Machine-learning estimates

Task: estimate the ML-r²SCAN+rVV10 with HSE06 band edges result for P-4m2 Ga2AsP(100) [zincblende (110)] on F-43m InAs(100), fit 2.
Answer: VBO (Ga$_{2}$AsP relative to InAs) -0.20 eV

Q: What does ML-r²SCAN+rVV10 with HSE06 band edges give for InS(100) (Pnnm) on an AlAs(110) (F-43m) substrate?
A: The VBO (InS relative to AlAs) is -1.16 eV.

Q: What does ML-r²SCAN+rVV10 with HSE06 band edges give for BiGaO$_{3}$(001) (Pcca) on a CuInS$_{2}$(110) (I-42d) substrate?
A: The VBO (BiGaO$_{3}$ relative to CuInS$_{2}$) is -1.64 eV.

Q: What does ML-r²SCAN+rVV10 with HSE06 band edges give for R-3m AgScO2(01-12) on I-42m Cu2ZnGeSe4(001)?
A: The VBO (AgScO$_{2}$ relative to Cu$_{2}$ZnGeSe$_{4}$) is -1.59 eV.

Q: What does ML-r²SCAN+rVV10 with HSE06 band edges give for BaSe(100) (Fm-3m) on a Cu$_{2}$O(110) (Pn-3m) substrate?
A: The VBO (BaSe relative to Cu$_{2}$O) is -0.48 eV.

Q: What does ML-r²SCAN+rVV10 with HSE06 band edges give for I-42d MgSiAs2(110) on P63/mmc BN(0001)?
A: The VBO (MgSiAs$_{2}$ relative to BN) is 1.47 eV.

Task: estimate the ML-r²SCAN+rVV10 with HSE06 band edges result for F-43m GaSb(110) on R-3 Y6WO12(11-20).
Answer: VBO (GaSb relative to Y$_{6}$WO$_{12}$) 2.34 eV

Task: estimate the ML-r²SCAN+rVV10 with HSE06 band edges result for ZnGeAs$_{2}$(110) (I-42d) on a NaBr(110) (Fm-3m) substrate.
Answer: VBO (ZnGeAs$_{2}$ relative to NaBr) 2.89 eV